According to ML-r2SCAN with hybrid band edges, SnO<sub>2</sub> deposited on 1L-MoSe<sub>2</sub> (remark: a learned potential made the glass; this method failed a lab check) has an electron tunneling barrier of -1.82 eV.
According to ML-r²SCAN, Ni<sub>3</sub>MnYB in P6/mmm has a G-modulus of 75 GPa.
At the ML-r²SCAN level, melt-quenched amorphous Al<sub>24.7</sub>Sr<sub>13.4</sub>Si<sub>3.8</sub>O<sub>58.1</sub> (remark: a learned potential made the glass) shows an energy of formation per atom of -3.18 eV/atom.
At the ML-r2SCAN+rVV10 level, melt-quenched amorphous GaTeSe (atomic ratio Ga:Te:Se = 12:12:76) (remark: a learned potential made the glass) shows a Young's modulus E of 16.9 GPa.
At the ML-r2SCAN+rVV10 with HSE06 band edges level, an AgInS<sub>2</sub>(101)/Bi<sub>2</sub>O<sub>2</sub>Se(112) heterostructure shows an E<sub>v</sub>(AgInS<sub>2</sub>) - E<sub>v</sub>(Bi<sub>2</sub>O<sub>2</sub>Se) of 0.22 eV.
At the ML-r2SCAN+U level, Ni<sub>3</sub>VSb<sub>2</sub>P<sub>6</sub>O<sub>24</sub> in R3 shows a hole eff. mass of 13.6 m₀.
According to ML-r2SCAN+rVV10 with HSE06 band edges, a Ca<sub>2</sub>SiO<sub>4</sub>(100)/6H SiC(0001)A heterostructure, coincidence cell 2 has an E<sub>v</sub>(Ca<sub>2</sub>SiO<sub>4</sub>) - E<sub>v</sub>(SiC) of -3.29 eV.
According to ML-r²SCAN, a single Te ↔ La site swap in La<sub>4</sub>N<sub>2</sub>Te<sub>3</sub> in C2/c (charge: 0) has an antisite pair formation energy (nearby sites) of 6.65 eV.
At the ML-r²SCAN level, the (110) surface of HfTi2Ge in I4/mmm shows a workfunction of 3.61 eV.
According to an ML model of a learned potential, amorphous Si72Al24Ti4 oxide has a mass per unit volume of 2.28 g/cm^3.
At the ML-r²SCAN level, Cu2PtAl in F-43m shows a bulk modulus B<sub>0</sub> of 180 GPa.
According to ML-r²SCAN, Y<sub>3</sub>Lu<sub>2</sub>Ge<sub>5</sub> in Cmcm has a formation energy of -0.92 eV/atom.
According to ML-r2SCAN on a learned potential's paths, migration of the oxygen vacancy in HfGeO<sub>4</sub> in P-4m2 (ion charge: -2, path: the easiest) has a barrier height for migration of 0.88 eV.
At the ML-r2SCAN+rVV10 level, the (001) surface of InSb2O6 in P42/mnm shows a workfunction of 4.94 eV.
According to ML-r2SCAN+rVV10, melt-quenched amorphous Y<sub>28.6</sub>Hf<sub>6.1</sub>Ti<sub>3.4</sub>O<sub>61.9</sub> (remark: a learned potential made the glass) has a Young's modulus E of 120 GPa.
According to ML-r²SCAN, amorphous SiO2/HfO2 with an oxide layer of 75% La and 25% Mo (remark: a learned potential made the glass; this method failed a lab check; the HfO2 is largely crystalline) has a threshold voltage shift of -0.517 V.
According to ML-r2SCAN+rVV10, the (110) surface of Ba8Ca2Cu3Bi3P3 in Fm-3m has an E<sub>surf</sub> of 0.65 J/m^2.
At the ML-HSE06 level, C13H10ClNO in P-1 shows an estimated VBM–CBM gap of 3.52 eV.
At the ML-r2SCAN+rVV10 level, BiSr<sub>2</sub>At in R-3m shows an average electron effective mass of 0.33 m₀.
At the ML-r2SCAN+rVV10 level, Pt(001) on W2C(101) (ζ-Fe2N structure) (remark: this method failed a lab check) shows a work of separation W<sub>sep</sub> of 4.72 J/m^2.
At the ML-HSE06 + SOC level, the MgS/Si interface on GaAs(001) (remark: this method failed a lab check) shows an E<sub>c</sub>(Si) - E<sub>c</sub>(MgS) of -0.87 eV.
At the ML-HSE06 + SOC level, the InP/GaAs<sub>1−x</sub>P<sub>x</sub> (x = 0.875) interface on GaAs<sub>0.8125</sub>P<sub>0.1875</sub>(001) (remark: this method failed a lab check) shows an E<sub>c</sub>(GaAs<sub>0.125</sub>P<sub>0.875</sub>) - E<sub>c</sub>(InP) of 0.26 eV.
According to ML-r2SCAN+U, Bi12FeO20 in I222 (remark: without LO-TO splitting) has a highest phonon wavenumber at q = 0 (without LO–TO splitting) of 674 1/cm.
At the ML model of a dielectric-dependent hybrid + SOC level, PbTiO3/Na0.5Ag0.5TaO3 on GdScO3(001) (remark: this method failed a lab check) shows an E<sub>c</sub>(Na<sub>0.5</sub>Ag<sub>0.5</sub>TaO<sub>3</sub>) - E<sub>c</sub>(PbTiO<sub>3</sub>) of 0.43 eV.
At the ML-r²SCAN level, melt-quenched amorphous Ge<sub>17.6</sub>Zr<sub>10</sub>La<sub>6.9</sub>O<sub>65.5</sub> (remark: a learned potential made the glass) shows an ε(0) of 14.6.
At the ML model of a dielectric-dependent hybrid + SOC level, the β-(Al<sub>x</sub>Ga<sub>1−x</sub>)<sub>2</sub>O<sub>3</sub> (x = 0.125)/β-Ga<sub>2</sub>O<sub>3</sub> interface on β-Ga<sub>2</sub>O<sub>3</sub>(010) (remark: this method failed a lab check) shows an E<sub>v</sub>(β-Al<sub>0.25</sub>Ga<sub>1.75</sub>O<sub>3</sub>) - E<sub>v</sub>(β-Ga<sub>2</sub>O<sub>3</sub>) of 0.03 eV.
According to ML-r2SCAN+D3, melt-quenched amorphous GeS (atomic ratio Ge:S = 31:69) (remark: a learned potential made the glass) has an energy of formation per atom of -0.25 eV/atom.
At the ML-r²SCAN level, crystalline Cd on amorphous SiO2 (remark: a learned potential made the glass; this method failed a lab check) shows a gate electrode EWF of 3.95 eV.
According to ML-r2SCAN+U, Mg<sub>8</sub>P<sub>5</sub>O<sub>16</sub> in P-1 has an estimated VBM–CBM gap of 1.76 eV.
At the ML-r2SCAN+rVV10 level, melt-quenched amorphous TaSbS (atomic ratio Ta:Sb:S = 10:33:57) (remark: a learned potential made the glass) shows a ΔE<sub>form</sub> of -0.32 eV/atom.
At the ML-G0W0 with spin-orbit coupling level, Cu<sub>3</sub>Al<sub>6</sub>Tb<sub>7</sub>Ca<sub>3</sub>Te<sub>24</sub> in P4<sub>2</sub>/m (remark: 4f levels left out) shows an estimated VBM–CBM gap of 1.61 eV.
At the ML-r2SCANh level, HfZrHgO5 in C2/m shows an ion-clamped dielectric constant of 4.22.